{"formula": "cubic ZnIn₃P₄", "sg": "P-43m", "xc": "ML-r2SCAN meta-GGA", "resistivity ρ at 300 K [uOhm cm]": 29}